Crystal  Symmetry  System  Method  Remark  Result
MgRuIrSb  F-43m, cubic  (110) slab  ML-r²SCAN  -  work function 4.38 eV
hexagonal YSi2 (10-11)/BaTiF6 (11-20)  -  -  ML-r2SCAN+rVV10 with HSE06 band edges  this method failed a lab check  electron injection barrier 0.48 eV
β-Al1.5In0.25Ga0.25O3/β-Al0.75In0.5Ga0.75O3 heterostructure on β-AlGaO3(001)  -  -  an ML model of a dielectric-dependent hybrid with spin–orbit coupling  this method failed a lab check  conduction band lineup (β-Al0.75In0.5Ga0.75O3 measured from β-Al1.5In0.25Ga0.25O3) -0.93 eV
InAl3P4  P-1, triclinic  -  ML-r2SCANh  -  ion-clamped dielectric constant 7.70